Calculated results with some random noise added

rutile (titania), Mg–F complex (MgTi–FO) by approximate HSE06 hybrid DFT (remark: sensitive to the host's soft mode) => binding energy (positive if they attract) (Fermi level at the host's own trapped electron's level) 0.04 eV
tetragonal hafnium orthosilicate (HfSiO₄) (I4₁/amd), Y–F complex (YHf–FO) by approximate HSE06 hybrid DFT => binding energy (positive if they attract) (F_O(+1) + Y_Hf(-1) → F_O–Y_Hf(0)) 0.9 eV
beta-gallium(III) oxide, Fe–Be complex (FeGa–BeGa) by approximate HSE06 hybrid DFT => binding energy (positive if they attract) (between neutral defects) -0.13 eV
theta-aluminum oxide (C2/m), Si–Hf complex (SiAl–HfAl) by approximate HSE06 hybrid DFT => binding energy (positive if they attract) (Hf_Al(-1) + Si_Al(+1) → Hf_Al–Si_Al(0)) 1.07 eV
4H-silicon carbide (P6₃mc), N–Ga complex (NC–GaSi) by approximate HSE06 hybrid DFT => binding energy (positive if they attract) (Fermi level at the valence band's top) 0.55 eV
baddeleyite (zirconium dioxide), F–Si complex (Fᵢ–Si_Zr) by approximate HSE06 hybrid DFT (remark: Si_Zr–F_i can rearrange into a lower defect; F_i can rearrange into a lower defect) => binding energy (positive if they attract) (Fermi level at mid-gap) 0.86 eV
monoclinic hafnia (P2₁/c), Ta–N complex (TaHf–NO) by approximate HSE06 hybrid DFT (remark: N_O–Ta_Hf(+6) has rearranged away from the named sites; N_O–Ta_Hf(+6) may not be converged; N_O(+5) may not be converged) => binding energy (positive if they attract) (N_O(+5) + Ta_Hf(+1) → N_O–Ta_Hf(+6)) -1.37 eV
zinc-blende ZnSe (F-43m), Cl on Se's site next to N on Se's site by approximate HSE06 hybrid DFT => binding energy (positive if they attract) (Cl_Se(+1) + N_Se(-1) → Cl_Se–N_Se(0)) 0.47 eV
wurtzite aluminum nitride (P6₃mc), Y–Hf complex (YAl–HfAl) by approximate HSE06 hybrid DFT => binding energy (positive if they attract) (Hf_Al(-1) + Y_Al(0) → Hf_Al–Y_Al(-1)) 0.53 eV
alpha-gallium(III) nitride, Cd–C complex (CdGa–CGa) by approximate HSE06 hybrid DFT => binding energy (positive if they attract) (Fermi level at mid-gap) 1.12 eV
zinc-blende GaAs (F-43m), Ga on As's site next to Sn on Ga's site by approximate HSE06 hybrid DFT (remark: Ga_As–Sn_Ga(+1) can rearrange into a lower defect) => binding energy (positive if they attract) (Fermi level at the valence band's top) 0.35 eV
diamond cubic silicon (Fd3̄m), Mn–B complex (Mnᵢ–B_Si) by approximate HSE06 hybrid DFT => binding energy (positive if they attract) (Fermi level at the conduction band's bottom) 0.81 eV
wurtzite zinc(II) oxide (P6₃mc), Li–N complex (Liᵢ–N_O) by approximate HSE06 hybrid DFT => binding energy (positive if they attract) (between neutral defects) 2.27 eV
monoclinic HZO (HfZrO₄) (Pc), Ta–Sr complex (TaHf–SrHf), an ordered alloy by approximate HSE06 hybrid DFT => binding energy (positive if they attract) (Sr_Hf(-2) + Ta_Hf(-1) → Sr_Hf–Ta_Hf(-3)) -0.22 eV
hexagonal lanthana, vacancy–Zr complex (VO–ZrLa) by approximate HSE06 hybrid DFT => binding energy (positive if they attract) (Zr_La(+1) + v_O(0) → Zr_La–v_O(+1)) -0.04 eV
C (Fd-3m), vacancy of C next to a vacancy of C by approximate HSE06 hybrid DFT => binding energy (positive if they attract) (between neutral defects) 3.61 eV